Machine-learning estimates, not calculations

Q: What does ML-r2SCAN meta-GGA give for migration of the vanadium interstitial in bulk 2H-WS₂ (q = +2)?
A: The migration barrier is 1.3 eV.

Task: estimate the surrogate r2SCAN meta-GGA result for Ba migration by the vacancy mechanism in GaAs (F-43m) (zinc-blende, on Ga's site, paired with a vacancy of Ga, charge -4).
Answer: migration barrier 2.48 eV

Q: What does ML-HSE06 hybrid DFT give for Na migration by the vacancy mechanism in La2O3 (P-3m1) (hexagonal, on La's site, paired with a vacancy of La, charge -5)?
A: The migration barrier is 1.66 eV.

Task: estimate the ML-r2SCAN meta-GGA result for Ge migration by the interstitial mechanism in CaF2 (Fm-3m) (fluorite-type, charge +2).
Answer: migration barrier 1.79 eV